Surrogate-model predictions

* alpha-quartz SiO2 (P3221), vacancy of O next to interstitial Na: ML-estimated HSE06 binding energy for (V(O)–Naᵢ)⁰ from V(O)⁰ + Naᵢ⁰ (isolated defects minus complex) 1.35 eV